Properties predicted by machine learning for materials that may not exist (not calculations):

Formula, Space group, Case, Functional, Remark, Result
RuSn₂NiMn₅Y₃La₂, "P4/mmm, tetragonal", -, ML-DFT-r2SCAN, -, K0 69 GPa
C₈H₇NO₆(100) slab, "P2₁/m, monoclinic", -, ML-DFT-r2SCAN, -, surface energy σ 0.12 J m⁻²
C₁₅H₁₉NO₃P, "P1̄, triclinic", -, ML-r²SCAN+rVV10, -, effective mass of electrons 7.9 m_0
Pd₃Hg₅Te (palladium mercury telluride), "Pnma, orthorhombic", (101) surface, ML-r²SCAN+rVV10, -, work function φ 4.49 eV
AgCd₂AlS₄ (silver cadmium aluminum sulfide), "I4̄2m, tetragonal", In-on-Cd substitution (In_Cd), ML-r²SCAN+rVV10 with HSE06 band edges, further charges may be stable, (+/0) CTL above the VBM 2.42 eV
R3̄ CrCl₃(0001) covered by I4̄2d AgAlTe₂(101), -, -, ML-r²SCAN+rVV10, this method failed a lab check, interfacial work of separation 0.12 J m⁻²
Hf₉Tm₂LaN₉O₉, "I2₁3, cubic", "N vacancy hopping, ion charge: 2, path: the easiest", ML-HSE06 on a learned potential's paths, -, barrier height for migration 1.70 eV
YMg2Au4Ni, R-3m, -, ML-DFT-r2SCAN, -, predicted band gap 0.00 eV
bcc niobium metal, -, dilute Ge dopant, ML-DFT-r2SCAN, -, enthalpy of dissolution of the solute from its elemental form -1.02 eV
Y₂₉.₄Ca₁₃.₂O₅₇.₄ glass, -, -, ML-r²SCAN+rVV10, a learned potential made the glass, formation energy -3.57 eV atom⁻¹
MgNb₂S₆ (magnesium niobium sulfide), "Pbcn, orthorhombic", native Nb interstitial (Nbᵢ), ML-DFT-HSE06, further charges may be stable, (0/−) CTL above the VBM 1.47 eV
amorphous Ge28As18Sb10Se44, -, -, ML-r²SCAN+D3, a learned potential made the glass, formation energy -0.08 eV atom⁻¹
intermetallic LaRuPd₂Al₄, "R3̄m, rhombohedral", "Al–La antisite pair, charge: 0", ML-DFT-r2SCAN, -, site-exchange energy for two neighboring atoms 3.18 eV
TiSe₂/BiOI monolayer contact, -, -, ML-r²SCAN+rVV10, -, Wad (unrelaxed) 0.24 J m⁻²
Hf₁₆.₆Si₁₅.₅Zr₄.₈O₄₂.₃N₂₀.₉ glass, -, -, ML-DFT-r2SCAN, a learned potential made the glass, εs 14.9
Na2Zn·5H2O, Cmcm, -, ML-r²SCAN and r²SCAN+rVV10, -, electronic contribution to the dielectric constant 2.26
WRe₄OsC₃ (tungsten rhenium osmium carbide), "P6₃mc, hexagonal", (101̄0) surface, ML-DFT-PBEsol, -, work function φ 5.05 eV
Y2Al6Sn3W5, R-3, -, ML-DFT-r2SCAN, -, formation energy from the elements -0.13 eV atom⁻¹
AcRh₂Ge₂ (actinium rhodium germanide), "C2/c, monoclinic", -, ML-DFT-r2SCAN, -, predicted band gap 0.00 eV
SnBi₂Te₄ homobilayer, -, -, ML-r²SCAN+rVV10, this method failed a lab check, work of adhesion 0.310 J m⁻²
amorphous SiO₂/HfO₂ stack with an oxide layer whose cations are 50% scandium and 50% tungsten at a combined areal density of 10.9×10¹⁴ cm⁻², -, -, ML-DFT-r2SCAN, a learned potential made the glass; this method failed a lab check; the HfO2 is largely crystalline, ΔVt -0.140 V
P2₁/c SrBiO₃(010) contacted by I4/mmm MoSi₂(001), -, -, ML-r²SCAN+rVV10 with HSE06 band edges, this method failed a lab check, n-type Schottky barrier 0.03 eV
"crystalline Mo₃ZrC₄/a-HfSiO₄ interface, with 2 O/nm² at the interface", -, -, ML-DFT-r2SCAN, a learned potential made the glass, W_sep (unrelaxed) 1.87 J m⁻²
Te₁₁.₄Zn₁₀.₃Si₈.₄Ga₈O₆₁.₉ glass, -, -, ML-DFT-r2SCAN, a learned potential made the glass, εs 10.9